Rough figures, taken from calculations and perturbed at random.

For a carbon-on-nitrogen substitution paired with a titanium-on-silicon substitution (C_N–Ti_Si) in beta-silicon nitride (P6_3/m), the binding energy for neutral defects (> 0 is attractive) expected from approximate hybrid DFT (HSE06) is -0.50 eV.
Approximate hybrid DFT (HSE06) binding energy for neutral defects (> 0 is attractive) for Si on Ga's site next to Si on Ga's site in zinc-blende GaAs (F-43m): 0.1 eV.
The approximate DFT (r2SCAN) result for the E(Si site, interior of Si) − E(main interface site) of an interfacial N_Ge or N_Si defect in the Si0.5Ge0.5/Si(001) heterostructure (1.69×10¹⁴ per cm²) (remark: another sort of site lies lower; the alloy is an ordered stand-in) is about 0.1 eV.
Q: What is the approximate HSE06 + spin-orbit coupling valence band discontinuity ΔEv (positive if higher in GaAs0.625P0.375) for the GaP0.375As0.625/AlP interface, pseudomorphic on Al0.1875Ga0.8125P(001)? A: 0.99 eV.
Entry for ML phosphorene supported on Sb(01-12): approximate r²SCAN+rVV10 unrelaxed separation energy per unit area = 0.2 J/m².
The approximate r²SCAN (VASP, relaxed) value of the dopant segregation energy referenced to the bulk for the Se-on-Ge defect in atomic layer 5 (site 3, next to 1 Ge and 3 Si atoms) of the Si0.5Ge0.5/amorphous Ti0.33(Si,Ge)0.67 junction, sample 4 is -0.2 eV.
In this work, the binding energy for neutral defects (> 0 is attractive) for Cl on Se's site next to interstitial H in zinc-blende ZnSe (F-43m) at the approximate hybrid DFT (HSE06) level is 1.9 eV.
According to approximate hybrid DFT (HSE06), the binding energy for Fermi level at the conduction band minimum (> 0 is attractive) for Cl on O's site next to Y on Zr's site in monoclinic ZrO2 (P21/c) equals about 0.18 eV.
At the approximate hybrid DFT (HSE06) level, the ΔE_seg (AlAs bulk → interface) for C in place of As at the interface of AlAs on GaAs(001) (1.56×10¹⁴ per cm²) is about -0.09 eV.
For crystalline Mo3Pt on amorphous ZrO2 with 4.5 O/nm² between them (remark: a learned potential made the glass), the approximate DFT (r2SCAN) unrelaxed interfacial separation energy per unit area is 2.94 J/m².
